Estimates, from a fitted model

# ML-estimated bandgap [electronvolts]; ML-estimated shear modulus μ [GPa]
Ga$_{1.69}$Cu$_{0.31}$S$_{2.65}$: 2.57 28.6
RuSi$_{4}$: 0.65 95
Br$_{7}$Rb$_{3}$Zn$_{2}$: 5.08 6.5
Dy$_{3}$HoS$_{6}$ (P2$_{1}$/m, #11): 2.27 36.9
Ge$_{5}$N$_{9}$OY$_{3}$ (Pbcm, #57): 3.24 82
Bi$_{2}$NiO$_{9}$Ta$_{2}$: 2.94 66
Gd2Ti2Se2O5: 1.17 52
Mn0.31TePb0.69: 0.50 19.8
FeSe$_{3}$Si: 1.41 19.6
Cs$_{2}$Ga$_{5.76}$In$_{0.24}$Ge$_{3}$Te$_{14}$: 1.18 12.0
GeP$_{2}$Sr: 1.62 24.8
Bi$_{1.24}$Sb$_{0.76}$TeSe$_{2}$: 0.17 19.8
Na$_{2}$In$_{2}$Ge$_{0.9}$Si$_{0.1}$Se$_{6}$: 2.48 10.1
Ga$_{0.9}$In$_{0.1}$As$_{0.059}$Sb$_{0.941}$: 0.61 31.6
LaO$_{4}$SiTl: 4.15 32.2
GeK$_{5}$P$_{3}$: 1.44 10.2